Machine-learning estimates, not calculations

- corundum (Al2O3), F_O-Nb_Al complex: surrogate HSE06 fixed-charge binding energy (q = -3) 2.34 eV